Surrogate-model predictions

{"formula": "monoclinic HfO2", "case": "Cu(i)-Fe(i)", "xc": "ML-estimated hybrid DFT (HSE06)", "remark": "shallow levels aren't counted", "(5+/4+) thermodynamic transition level above the valence band edge [eV]": 1.46}